Within ML-DFT-r2SCAN, lanthanum zirconium telluride (La8Zr5Te) [I-4] is found to have a compression modulus of 40.7 GPa.